Crystal  Symmetry  System  Functional  Remark  Result
In(101)/Ti-terminated CaTiO3(010) (orthorhombic perovskite type) stack  -  -  ML-r2SCAN+rVV10  this method failed a lab check  work of separation 0.6 J/m²
Cr2NiSe4  Fd-3m, No. 227  -  ML-r2SCAN+D4  -  estimated band gap 0.0 eV
Pd  -  dilute S impurity  ML-r²SCAN  -  heat of solution from its element 0.3 eV
ZnSi2NiHg4S8  Cc  Hg migration by the interstitial mechanism, charge: 1, path: the easiest  ML-HSE06 on a learned potential's paths  -  migration barrier 0.4 eV
CaMg6Ga6  Immm  -  ML-r²SCAN  -  energy of formation -0.2 eV/atom
F in Mo at 500 K  -  -  ML-r²SCAN  -  free energy of segregation to grain boundaries -2.7 eV
diamond(100) with a TiAl overlayer  -  -  ML-r2SCAN with HSE06 band edges  this method failed a lab check  electron barrier 3.8 eV
Ag(001)/MoO3(100) (molybdite type) stack  -  -  ML-r2SCAN+rVV10 with HSE06 band edges  -  electron barrier 0.4 eV